Surrogate-model predictions

| Crystal | System | Theory | Remark | (0/2-) charge transition level above the VBM [eV] |
|---|---|---|---|---|
| baddeleyite-type HfO2 | In_Hf-Y_Hf complex | surrogate DFT-HSE06 | shallow levels aren't counted | 1.13 |